Surrogate-model predictions for real and hypothetical materials.

Within ML-r²SCAN+rVV10, the tetragonal Hf2Si(211)/cubic RuSi(100) interface is found to have a minimum atom–atom distance between film and substrate of 2.35 angstrom.
Sr2HfTiN4 (P4mm, tetragonal) was studied in ML-DFT (r2SCAN), where its total IR intensity equals 12955 km/mol.
Mn2V2SeS3O16 (P3) was studied in ML-r²SCAN+U, where its normalized volume derivative of the magnetic moment, (V/M)(dM/dV) equals 0.05.
Within ML-r²SCAN+rVV10, FeTaW6Se16 (Amm2, orthorhombic) is found to have a DOS at the Fermi level (SOC included) of 0.127 per eV per atom.
RhNb3Se6 (P6322, hexagonal) was studied in ML-DFT (r2SCAN), where its Re(ε) at 633 nm equals 9.4.
Within ML-DFT (r2SCAN), Hf2MnOs4Pt2O2 (P2/c, monoclinic) is found to have a minimum plasma frequency of 1.26 eV.
RuV3O9 (P-1) was studied in ML-DFT (r2SCAN), where its maximum atomic magnetic moment μ_max equals 0.56 Bohr magnetons.
Within ML-GW (G0W0@r²SCAN), ordered GaSb0.25P0.75 (P-43m, cubic) is found to have a predicted band gap including spin-orbit coupling of 1.36 eV.
Ba4Tm2In4Ag3Sb8Ir9 (P-62m, hexagonal) was studied in ML-DFT (r2SCAN), where its imaginary permittivity ε″ at 633 nm equals 14.9.
Iron on the gallium site in strontium gallate (SrGa2O4) (P21/c, monoclinic) was studied in ML-r²SCAN, against HSE06's band edges, where its distance of the deepest charge transition level from the closer band edge equals 1.44 eV.
Within ML-DFT (r2SCAN), perovskite ScYO3 is found to have a slope of Eg versus pressure of 12 meV/GPa.
VBi2 (Pbcm, orthorhombic) was studied in ML-DFT (PBEsol), where its Young's modulus of elasticity equals 73 GPa.
CsHAtCl (Pm, monoclinic) was studied in ML-hybrid DFT (HSE06), where its predicted minimum direct energy gap equals 4.30 eV.
Within ML-DFT (r2SCAN), Os2RuAl (F-43m, cubic) (remark: probably metallic, and in good metals electrons carry most of the heat) is found to have a minimum lattice contribution to the thermal conductivity of 1.19 W m⁻¹ K⁻¹.
Within ML-DFT (r2SCAN), CeIrGaH (P4/nmm, tetragonal) is found to have a mass density of 10.2 g/cc.
Within ML-r²SCAN+rVV10, La5AuSe2 (P-3m1, trigonal) is found to have a cohesive energy of the solid of 5.09 eV per atom.